| crystal | symmetry | case | method | migration energy ΔE$_{m}$ [eV] |
|---|---|---|---|---|
| strontium nickelate | P6$_{3}$/mmc | Sr vacancy hopping, ion charge: 2, path: the easiest | ML-r2SCAN+U on a learned potential's paths | 2.63 |